{"formula": "triclinic InSc₂Li₄O₄ (011) surface", "sg": "P-1", "xc": "ML-DFT (r2SCAN)", "surface energy [J/m2]": 0.7}
{"formula": "rhombohedral Pd₂SnCaO₆", "sg": "R-3", "case": "Sn_Pd + Pd_Sn antisite pair, charge: 0", "xc": "ML-r²SCAN+rVV10", "energy to exchange two nearby atoms [eV]": 0.0}
{"formula": "monoclinic MoTmO₄F", "sg": "C2/m", "xc": "ML-DFT (r2SCAN)", "energy of formation [eV/atom]": -3.1}
{"formula": "cubic WNi₃O₆", "sg": "Pa-3", "xc": "ML-DFT (r2SCAN)", "remark": "without LO-TO splitting", "top optical phonon [cm-1]": 828}